Learned estimates of DFT results for known or invented materials

[ML-r2SCAN+U] Sr3Ce5Zn2Cu6Ag4O20 (No. 12): predicted band gap = 0.74 eV
[ML-r2SCAN] HfZr3V8Bi4O24 (No. 8) (remark: without LO-TO splitting): top optical phonon = 731 cm-1
[ML-r2SCAN+U] PdMoO4 (101) (No. 18): ionization energy = 6.55 eV
[ML-r2SCAN+U and HSE06] CoPtGa2O6 (No. 2): electronic permittivity = 4.78